Surrogate-model predictions for possibly hypothetical materials (not first-principles results):

Calculations on La4AsP2O in Cmcm with ML-r²SCAN+rVV10 yield a bulk modulus of 74 GPa.
With ML-r²SCAN+U and HSE06, we obtain for Ni$_3$VNb$_2$F$_{18}$ in P$\bar{1}$ an electronic dielectric constant of 2.45.